Predictions of a model fitted to DFT for real and hypothetical materials (not calculations):

ML-r2SCAN meta-GGA predicts that Ba9Ti9Re2O31 in I4/mcm has a bulk modulus B of 181 GPa.
ML-r2SCAN meta-GGA predicts that Pr2Zn17 in R-3m has a bulk modulus B of 91 GPa.
ML-r2SCAN meta-GGA gives La3Pt2Si4 in C2/m a bulk modulus B of 103 GPa.
ML-r2SCAN meta-GGA predicts that Hf6PdGa2 in Immm has a bulk modulus B of 128 GPa.